# Machine-learning estimates for known or invented materials

Q: What does ML-r²SCAN+rVV10 with HSE06 band edges give for the Pd(100)–1L-InSe interface (remark: this method failed a lab check)?
A: The Ec − EF at the interface is 0.65 eV.

Task: estimate the ML-r²SCAN+rVV10 with HSE06 band edges result for the PtTe–1L-PtTe2 interface (remark: this method failed a lab check).
Answer: Ec − EF at the interface 0.79 eV

Q: What does ML-r²SCAN+rVV10 with HSE06 band edges give for the ZrSiSe–1L-MoTe2 interface (remark: this method failed a lab check)?
A: The Ec − EF at the interface is 1.16 eV.

Task: estimate the ML-r²SCAN+rVV10 with HSE06 band edges result for the Ni(111)–1L-InSe interface (remark: this method failed a lab check).
Answer: Ec − EF at the interface 0.35 eV

Q: What does ML-r²SCAN+rVV10 with HSE06 band edges give for the Sn(100)–1L-PbI2 interface (remark: this method failed a lab check)?
A: The Ec − EF at the interface is -0.06 eV.

Q: What does ML-r²SCAN+rVV10 with HSE06 band edges give for the In(101)–1L-BiOBr interface (remark: this method failed a lab check)?
A: The Ec − EF at the interface is -0.40 eV.

Q: What does ML-r²SCAN+rVV10 with HSE06 band edges give for the Ir(100)–1L-phosphorene interface (remark: this method failed a lab check)?
A: The Ec − EF at the interface is 0.28 eV.

Task: estimate the ML-r²SCAN+rVV10 with HSE06 band edges result for the ZrTe2–1L-Bi2Te3 interface (remark: this method failed a lab check).
Answer: Ec − EF at the interface -0.07 eV

Task: estimate the ML-r²SCAN+rVV10 with HSE06 band edges result for the Ti2CCl2–1L-HfS2 interface (remark: this method failed a lab check).
Answer: Ec − EF at the interface 0.25 eV

Q: What does ML-r²SCAN+rVV10 with HSE06 band edges give for the Cu(110)–1L-PbI2 interface (remark: this method failed a lab check)?
A: The Ec − EF at the interface is -0.22 eV.

Task: estimate the ML-r²SCAN+rVV10 with HSE06 band edges result for monolayer MoSe2 on NbN(100) (remark: this method failed a lab check).
Answer: Ec − EF at the interface 0.33 eV

Task: estimate the ML-r²SCAN+rVV10 with HSE06 band edges result for the Zn(0001)–1L-PtTe2 interface (remark: this method failed a lab check).
Answer: Ec − EF at the interface 0.60 eV

Q: What does ML-r²SCAN+rVV10 with HSE06 band edges give for the Ta2Se–1L-GeSe interface (remark: this method failed a lab check)?
A: The Ec − EF at the interface is 0.68 eV.

Task: estimate the ML-r²SCAN+rVV10 with HSE06 band edges result for the Cu3Au(111)–1L-ZrNCl interface (remark: this method failed a lab check).
Answer: Ec − EF at the interface 0.23 eV

Task: estimate the ML-r²SCAN+rVV10 with HSE06 band edges result for the As(01-12)–1L-SnSe2 interface (remark: this method failed a lab check).
Answer: Ec − EF at the interface 0.13 eV

Q: What does ML-r²SCAN+rVV10 with HSE06 band edges give for the Tl(0001)–1L-ZrS2 interface (remark: this method failed a lab check)?
A: The Ec − EF at the interface is 0.28 eV.